Estimates, from a fitted model

For each compound: ML-estimated modulus of compression [GPa]; ML-estimated formation energy [eV/atom]; ML-estimated Debye temperature [K]
C₈H₃₂B₆AlO₂ (P2₁/c) = 11.9, -0.33, 340
cesium metaphosphate = 23.6, -2.58, 229
ScGeBrO₃ = 72, -2.57, 362
NbAl₁.₃₂Cu₀.₆₈ = 158, -0.43, 472
Eu0.9La0.1Pd3B0.32 = 130, -0.68, 226
Na2ZrLi2Sb2O9 = 92, -2.32, 491
Ti₀.₃Zr₄.₇Sn₃ = 105, -0.70, 298
Cs₆Al₂CrP₆ = 20.8, -0.68, 166